Predictions of a model fitted to DFT

HfSr6Cu2 (P6/mmm) by ML-r2SCAN => Fermi velocity vF (rms) 2.69 ×10⁵ m/s